| formula | space group | functional | shear modulus μ [GPa] |
|---|---|---|---|
| BaGeRh3 | I4mm | ML-DFT (r2SCAN) | 41.4 |
| MoSc₂O₆ | Pbcn, #60 | ML-DFT (r2SCAN) | 71 |
| Ga₂PtFe₅ | Pbam, #55 | ML-DFT (r2SCAN) | 63 |
| Na7Fe5O12 | Immm | ML-DFT (r2SCAN) | 60 |
| Mn6MoO8 | Pm-3 | ML-DFT (r2SCAN) | 51 |
| Y9Mg3Zn2In3Ga3Rh | P3m1 | ML-DFT (r2SCAN) | 42.9 |
| TlFeO(CO3) | P63 | ML-r2SCAN+U | 20.7 |
| La2MgBiSb | Cmc21 | ML-r2SCAN+rVV10 | 28.4 |
| Zn₅FeSi₂Ru | R3m, #160 | ML-DFT (r2SCAN) | 57 |
| ScAlInGaP4 | P21/c | ML-r2SCAN+rVV10 | 33.7 |
| TiZr2N3 | P-3m1 | ML-DFT (r2SCAN) | 167 |
| Hg2Sb2Te5 | P-3m1 | ML-r2SCAN+rVV10 | 17.2 |
| BeZn₂Se₃ | Imm2, #44 | ML-r2SCAN+rVV10 | 36.8 |
| MgTl₂SiS₄ | I4̄, #82 | ML-DFT (r2SCAN) | 9.9 |
| Ga₃AuSc₄ | Pm, #6 | ML-r2SCAN+rVV10 | 48.0 |
| MnMgN₂ | Pnma, #62 | ML-DFT (r2SCAN) | 69 |
| Y3Zn4Al7 | C2/m | ML-DFT (r2SCAN) | 60 |
| Ni6Ir2Si | C2/m | ML-DFT (PBEsol) | 103 |
| Ag2NaO4 | I41/a | ML-r2SCAN+U | 29.1 |
| BaYRb2 | P4/mmm | ML-r2SCAN+rVV10 | 5.1 |
| Ag₃Cu₈Sr | R3m, #160 | ML-r2SCAN+rVV10 | 37.7 |
| V₃Se₄ | P6₃mc, #186 | ML-r2SCAN+rVV10 | 48.5 |
| LuMo3Se3 | P-3 | ML-r2SCAN+rVV10 | 40.7 |
| ScCa₂S₃ | P4/mmm, #123 | ML-DFT (r2SCAN) | 52 |
| BiSrWAuSe | P4/nmm, #129 | ML-DFT (r2SCAN) | 24.3 |
| H₂₀C₁₅S₂N₃O₂ | P1̄, #2 | ML-r2SCAN+rVV10 | 5.9 |
| Bi₂Sn₅As₃ | I4mm, #107 | ML-DFT (PBEsol) | 26.7 |
| Sn₂Rh₂Hf | Pmmn, #59 | ML-DFT (r2SCAN) | 57 |
| Zr₂KO₂N | R3̄m, #166 | ML-DFT (r2SCAN) | 85 |
| Sc₆CaSr₃Ba₂S₁₅ | Cm, #8 | ML-r2SCAN+rVV10 | 37.6 |
| Ga₂ThLiB₄ | P1̄, #2 | ML-DFT (r2SCAN) | 72 |
| Zn₅K₂P₄ | P6̄2m, #189 | ML-r2SCAN+rVV10 | 37.3 |